Estimates, from a fitted model

For each compound: ML-estimated energy gap [eV]; ML-estimated volume per atom [Å³]; ML-estimated static dielectric constant
SrBa3Si2: 0.78 36.6 29.5
H₂Se (selenium hydride) (space group P4₂): 4.23 17.43 4.49
Se0.3Te0.7: 0.71 31.0 33.5
Ga₁.₆₇Sn₀.₃₃O₃: 4.59 11.30 11.1
GaCuSe₂.₆₅: 1.35 22.3 11.1
Cs₂Ge₄S₉Si: 2.96 26.8 9.6
ZrSe1.9S0.1O6: 4.96 15.39 13.6
FeIn₁.₇₆Al₁.₂₄ (space group P4₂/mnm): 0.16 18.60 41.2